Estimates from a network trained on simulations for real and hypothetical materials:

crystal; symmetry; theory; lightness in the CIE L*a*b* color space
Sr2Au6InBi; R-3m, no. 166; ML-r²SCAN; 83.6
TmNiZn2; Cmcm, no. 63; ML-r²SCAN; 80.0
V4SbSe8; F-43m, no. 216; ML-r²SCAN; 64.7
Ca3CeMg6Ge2Ru8; I4/mmm, no. 139; ML-r²SCAN; 77.4
Zr6AuCNO; R-3, no. 148; ML-r²SCAN; 75.2
LaNiSn5; Fm-3m, no. 225; ML-r²SCAN; 85.6
TaFe2Pt2Rh8; Imm2, no. 44; ML-r²SCAN; 86.1
Sr4LaGa5; P4/mmm, no. 123; ML-r²SCAN; 83.9
Y12Cu5Sn; Immm, no. 71; ML-r²SCAN; 77.8
Tm2Ta2C3; C2/m; ML-r²SCAN; 70.2
NiCo2RhO6; R3, no. 146; ML-r²SCAN+U; 56.9
Yb2Sb4Te6Pt3RhPb2; Pbcm; ML-r²SCAN+rVV10; 76.8
Sc6SbP2S3; C2/m, no. 12; ML-r²SCAN+rVV10; 62.1
Ta4Zr5; C2/m, no. 12; ML-r²SCAN; 77.2
La12SiSb2Se6S3; P1, no. 1; ML-r²SCAN+rVV10; 55.4
La3Zn4Ir2; C2/m, no. 12; ML-r²SCAN; 77.0
LiPaAsO; P4/nmm, no. 129; ML-r²SCAN; 64.5
CaNiIr2; Cmcm, no. 63; ML-r²SCAN; 81.9
La3RhIrOSn3; P-6, no. 174; ML-r²SCAN; 73.0
Sr2Pt4Ga3Sn; P-4m2, no. 115; ML-r²SCAN; 84.2
Ba3SiN; Cmmm, no. 65; ML-r²SCAN+rVV10; 67.5
Li9Ni9Ge2; P-4m2, no. 115; ML-r²SCAN; 79.2
Y3InC2; P63/mmc, no. 194; ML-r²SCAN; 74.4
La5ZnSe4; R-3m, no. 166; ML-r²SCAN; 61.0